- Sc3Cu2Sn3 (Cmcm): ML-r2SCAN reflectivity for light of wavelength 633 nm 50 %
- gallium niobate (C2/c, no. 15): ML-r2SCAN and HSE06 ωLO,max 886 1/cm
- Ca2 O8 Ti3 (P63mc, no. 186), native O interstitial (O_{i}): ML-r2SCAN with HSE06 band edges (remark: further charges may be stable) donor ionization energy (0/1+) 2.9 eV
- K3Zn2IO6 (C2/m): ML-r2SCAN estimated direct band gap with SOC 2.3 eV
- Hf3Mn4Ge4 (Immm): ML-r2SCAN N(EF) 0.48 per eV per atom
- Bi2 In1 O12 P3 (R-3c, no. 167): ML-r2SCAN elastic constant C11 169 GPa
- Au1 Rh6 Zn5 (P-3, no. 147): ML-r2SCAN imaginary part of the interband dielectric function at 1.25 eV 24
- Al2 Cl8 Cs1 K1 (R-3, no. 148): ML-r2SCAN+rVV10 basal-plane hole effective mass 12 m0
- Ni3Ge2O5(OH)4 (P31m): ML-r2SCAN+U+rVV10 shifted to the HSE06 gap maximum theoretical PV efficiency for a 0.5-micrometer-thick absorber (direct absorption only) 0 %
- Y5ScPt6 (Cmmm): ML-r2SCAN reflectivity for light of wavelength 450 nm 33 %
- ZrTi4Nb4AlO12 (Amm2): ML-r2SCAN Poisson coefficient 0.29
- amorphous Fe58Co18Ta17B7: ML-r2SCAN (remark: a learned potential made the glass) average nearest-neighbor bond length 2.60 Å